These calculated values have been blurred a little, so none is exact

- ZrO2 (P21/c), S migration by the vacancy mechanism, monoclinic, on O's site, paired with a vacancy of O, charge 0: approximate hybrid DFT (HSE06) (remark: In HSE06, in the smaller cell, the end of a hop relaxed to below the form that HSE06's barrier counts from, so that barrier may be too low by about 0.1 eV) migration barrier (along [0 1 0]) 2.54 eV
- rocksalt tantalum monocarbide (Fm-3m), diffusion of tantalum-site ruthenium via tantalum vacancies: approximate DFT (r2SCAN) (remark: The lowest form has the vacancy as far from the guest as the definition allows, so they may repel, and be kept together only by the definition) migration barrier (in all three dimensions) 5.24 eV
- monoclinic hafnia (P2₁/c), Pᵢ migration, 5+ charge state: approximate DFT (r2SCAN) migration barrier (within the (1 0 0) plane) 1.93 eV
- diamond-cubic germanium (Fd-3m), Wᵢ migration, neutral charge state: approximate DFT (r2SCAN) (remark: At the highest saddle the closed shell isn't the lowest electronic state; If the spin changes on the way, to 2 unpaired electrons, the barrier in r2SCAN in the smaller cell could be as low as 0.76 eV; If the spin changes on the way, to 4 unpaired electrons, the barrier in r2SCAN in the smaller cell could be as low as 0.84 eV) migration barrier (in all three dimensions) 1.23 eV
- InGaZnO4 (P2/m), P migration by the interstitial mechanism, ordered crystalline, charge +5: approximate DFT (r2SCAN) (remark: In r2SCAN a form with the displaced host atom further from the guest, or the host further rearranged, lies up to 0.3 eV below the lowest compact form) migration barrier (along [0 1 0]) 2.55 eV
- zincblende indium(III) phosphide (F-43m), diffusion of phosphorus-site sulfur via phosphorus vacancies, 2+ charge state: approximate hybrid DFT (HSE06) (remark: The guest and the vacancy have formal charges of one sign, so they may repel, and be kept together only by the definition) migration barrier (in all three dimensions) 2.72 eV
- diamond-cubic carbon (Fd-3m), Zrᵢ migration, neutral charge state: approximate DFT (r2SCAN) (remark: r2SCAN's barrier changed by +0.37 eV from the smaller supercell to the larger, so it may not be converged in the cell's size) migration barrier (in all three dimensions) 2.85 eV
- zincblende gallium(III) arsenide (F-43m), Niᵢ migration, neutral charge state: approximate hybrid DFT (HSE06) migration barrier (in all three dimensions) 0.17 eV
- zincblende zinc sulphide (F-43m), Niᵢ migration, neutral charge state: approximate DFT (r2SCAN) migration barrier (in all three dimensions) 0.82 eV
- fcc nickel (Fm-3m), diffusion of nickel-site zinc via nickel vacancies: approximate DFT (r2SCAN) migration barrier (in all three dimensions) 1.97 eV
- ZnO (P63mc), Ge migration by the interstitial mechanism, wurtzite, charge +2: approximate hybrid DFT (HSE06) (remark: In r2SCAN a form with the displaced host atom further from the guest, or the host further rearranged, lies up to 0.3 eV below the lowest compact form) migration barrier (within the (0 0 1) plane) 0.47 eV
- CaF2 (Fm-3m), Cd migration by the vacancy mechanism, fluorite-type, on Ca's site, paired with a vacancy of Ca, charge -2: approximate DFT (r2SCAN) migration barrier (in all three dimensions) 1.89 eV
- bcc niobium metal (Im-3m), diffusion of niobium-site tungsten via niobium vacancies: approximate DFT (r2SCAN) migration barrier (in all three dimensions) 1.69 eV
- YF3 (Pnma), C migration by the interstitial mechanism, orthorhombic, charge +4: approximate hybrid DFT (HSE06) migration barrier (along [0 1 0]) 2.26 eV
- BeO (P63mc), Pt migration by the interstitial mechanism, wurtzite, charge +2: approximate hybrid DFT (HSE06) migration barrier (in all three dimensions) 1.71 eV
- Si (Fd-3m), Cu migration by the interstitial mechanism, diamond-cubic, charge +1: approximate DFT (r2SCAN) migration barrier (in all three dimensions) 0.39 eV
- garnet Y₃Al₅O₁₂ (Ia-3d), diffusion of oxygen-site sulfur via oxygen vacancies, 2+ charge state: approximate DFT (r2SCAN) migration barrier (in all three dimensions) 2.51 eV
- 3C-silicon carbide (F-43m), diffusion of silicon-site nitrogen via silicon vacancies, 1+ charge state, unpaired electrons: 2: approximate DFT (r2SCAN) (remark: In r2SCAN a form with the empty site further from the guest, or the host further rearranged, lies up to 0.4 eV below the lowest compact form; In r2SCAN the search met a form with two or more host atoms on other elements' sites, 6.0 eV under the path's top; The r2SCAN search in 128 sites also met a path whose top is at only about 4.5 eV) migration barrier (in all three dimensions) 5.61 eV
- Al2O3 (C2/m), Au migration by the interstitial mechanism, θ-phase, charge +1: approximate hybrid DFT (HSE06) migration barrier (along [0 1 0]) 0.67 eV